Q: What does ML-HSE06 give for CaZnGe₂N₄ (space group I4̄)?
A: The ion-clamped dielectric constant is 5.18.

Task: estimate the ML-r2SCAN result for a crystalline BiNi gate electrode on a-ZrO₂ (remark: a learned potential made the glass; this method failed a lab check).
Answer: Φm,eff 4.32 eV

Q: What does ML-r2SCAN give for Hf₂V₆Se₉S₃ (space group Pnma)?
A: The direction-averaged coefficient of linear thermal expansion (CLTE) at room temperature is 11.1 ppm/K.

Q: What does ML-r²SCAN+rVV10, quasi-harmonic to first order give for Y4MgGa12 (space group Im-3m)?
A: The mean linear thermal expansion coefficient at room temperature from r2SCAN is 16.1 ppm/K.

Q: What does ML-r2SCAN give for a crystalline Hf₃PbN₄ gate electrode on a-HfO₂ (remark: a learned potential made the glass; this method failed a lab check)?
A: The Φm,eff is 3.97 eV.

Q: What does ML-r²SCAN+rVV10 with HSE06 band edges give for Ia-3 Tm2O3(110) on F-43m GaAs(110) (remark: 4f levels left out)?
A: The ΔEv (Tm₂O₃ relative to GaAs) is -2.92 eV.

Task: estimate the ML-r2SCAN result for Sc₃Zr₅N₈ (space group R3̄m).
Answer: Drude plasma energy ħΩ_p 6.54 eV

Task: estimate the ML-r2SCAN result for Zn₂In₃VS₈ (space group R3̄m).
Answer: hole effective mass 4.3 m0

Task: estimate the ML-r2SCAN result for the (011) surface of Sr₃IrAu (space group Pnma).
Answer: WF 2.47 eV

Task: estimate the ML-HSE06 result for Al(C) in Mg₂C₃ (space group Pnnm) (remark: further charges may be stable).
Answer: charge-state transition level (0/-) referenced to the VBM 1.32 eV

Task: estimate the ML model of the study of adsorption in HSE06+D4 (starting from r²SCAN's structures) result for the (112) surface of V5MoFe2 (space group I4/mmm).
Answer: adsorption energy E_ads of CO calculated using HSE06 with the D4 dispersion correction -2.94 eV

Q: What does ML-HSE06 give for CsNaV₂O₆ (space group C2/c)?
A: The estimated Eg is 4.73 eV.

Q: What does ML-r²SCAN+rVV10 give for K₄Rb₂Br₅F (space group C2)?
A: The bulk modulus K is 16.5 GPa.

Task: estimate the ML-r²SCAN+rVV10 result for HfSiAs glass (atomic ratio Hf:Si:As = 44:24:32) (remark: a learned potential made the glass).
Answer: mass density 9.62 g/cm³

Q: What does ML-r²SCAN+rVV10 with HSE06 band edges give for P42/mnm MgH2(110) on P-421m BaSe3(100)?
A: The ΔEv (MgH₂ relative to BaSe₃) is -1.61 eV.

Q: What does ML-r2SCAN give for W₄Co₂C (space group Fd3̄m)?
A: The bulk modulus K is 330 GPa.